{"formula": "Ba2CuWO6", "sg": "Fm-3m", "xc": "ML-r2SCAN+U", "average linear thermal expansion coefficient at room temperature [10⁻⁶/K]": 11.6}
{"formula": "BaCu9In2", "sg": "R-3m", "xc": "ML-r2SCAN meta-GGA", "plasma energy [eV]": 4.24}
{"formula": "orthorhombic Ca₄PdAu₃ intermetallic", "sg": "Pmm2", "xc": "ML-r2SCAN meta-GGA", "modulus of rigidity [GPa]": 22.5}
{"formula": "orthorhombic NiPSe", "sg": "Pbcn", "case": "Se vacancy", "xc": "ML-r2SCAN+rVV10 with HSE06 band edges", "remark": "further charges may be stable", "(0/-1) charge transition level above the VBM [eV]": 0.91}
{"formula": "orthorhombic radium fluoride (RaF₂)", "sg": "Pbcn", "case": "F vacancy", "xc": "ML-HSE06 hybrid DFT", "remark": "further charges may be stable", "(+1/0) charge transition level above the VBM [eV]": 6.51}
{"formula": "monoclinic CuAl(001) on an orthorhombic GeAsSe(001) substrate", "xc": "ML-r2SCAN+rVV10 with HSE06 band edges", "remark": "this method failed a lab check", "Schottky barrier to the conduction band [eV]": 0.95}
{"formula": "monoclinic lithium aluminum tin fluoride (LiAl₂Sn₂F₁₅)", "sg": "Cm", "xc": "ML-r2SCAN meta-GGA", "conduction-band effective mass [mₑ]": 0.80}
{"formula": "a-SiO₂/a-HfO₂ (oxide layer: 75% Ba + 25% La)", "xc": "ML-r2SCAN meta-GGA", "remark": "a learned potential made the glass; this method failed a lab check; the HfO2 is largely crystalline", "threshold voltage shift [V]": -1.213}
{"formula": "InAlP (87.5% In)/GaAs heterostructure, coherently strained to (001)-oriented InP", "xc": "ML-HSE06 with spin–orbit coupling", "remark": "this method failed a lab check", "CBO (second layer relative to the first layer) [eV]": -0.25}
{"formula": "monoclinic Ca₈P₂N₃", "sg": "C2/m", "xc": "ML-r2SCAN meta-GGA", "modulus of rigidity [GPa]": 26.2}
{"formula": "glassy SiO₂-B₂O₃-MgO (31.3 mol% MgO and 20.5 mol% B₂O₃, balance SiO₂)", "xc": "ML-r2SCAN meta-GGA", "remark": "a learned potential made the glass", "zero-frequency dielectric constant": 5.21}
{"formula": "monoclinic RbNaAgBi intermetallic", "sg": "P2₁/m", "xc": "ML-r2SCAN+rVV10", "formation energy [eV per atom]": -0.35}
{"formula": "Bi2(SeO3)2(SeO4)", "sg": "C2/c", "xc": "ML-r2SCAN meta-GGA", "average linear thermal expansion coefficient at room temperature [10⁻⁶/K]": 12.9}
{"formula": "monoclinic aluminum telluride (Al₃Te₅)", "sg": "P2₁/c", "case": "H interstitial defect", "xc": "ML-r2SCAN+rVV10 with HSE06 band edges", "remark": "further charges may be stable", "(+1/0) charge transition level above the VBM [eV]": 0.67}
{"formula": "(101) orthorhombic Ac₃SiN₄F surface", "sg": "Pbcm", "xc": "ML-r2SCAN meta-GGA", "VBM depth below vacuum [eV]": 2.96}
{"formula": "cubic FeS₂(100)/tetragonal Ag₂ZnSnS₄(001) heterostructure", "xc": "ML-r2SCAN+rVV10 with HSE06 band edges", "VBO (film relative to the substrate) [eV]": -0.67}
{"formula": "Sc2O2S", "sg": "P63/mmc", "case": "neutral S vacancy, S-rich", "xc": "ML-r2SCAN meta-GGA", "formation energy E_f [eV]": 4.55}
{"formula": "tetragonal Mn₄Cd₂SnBi intermetallic", "sg": "P4/mmm", "xc": "ML-DFT (PBEsol)", "predicted energy band gap [eV]": 0.00}
{"formula": "rhombohedral Cs₂O(0001)/cubic SrTiO₃(100) heterostructure", "xc": "ML-r2SCAN+rVV10 with HSE06 band edges", "VBO (film relative to the substrate) [eV]": 2.68}
{"formula": "monoclinic scandium zirconium nitride (Sc₃Zr₄N₈)", "sg": "C2/m", "case": "(101) surface", "xc": "ML-r2SCAN meta-GGA", "work function Φ [eV]": 2.78}
{"formula": "Ni7PuO2(BO4)2(BO3)2", "sg": "Pnnm", "xc": "ML-r2SCAN+U", "modulus of rigidity [GPa]": 73}
{"formula": "hexagonal Cr₂RhAl intermetallic", "sg": "P6₃/mmc", "case": "Rh–Cr exchange defect, charge: 0", "xc": "ML-r2SCAN meta-GGA", "antisite pair formation energy (nearby sites) [eV]": 0.76}
{"formula": "orthorhombic zinc cadmium gold oxide (Zn₃Cd₇Au₄O₁₆)", "sg": "Fdd2", "case": "neutral O vacancy, in the oxygen-rich limit", "xc": "ML-r2SCAN meta-GGA", "formation energy E_f [eV]": 1.54}
{"formula": "tetragonal magnesium arsenide (MgAs₂)", "sg": "I4₁22", "case": "C atom occupying an As lattice site", "xc": "ML-HSE06 hybrid DFT", "remark": "further charges may be stable", "(0/-1) charge transition level above the VBM [eV]": 0.52}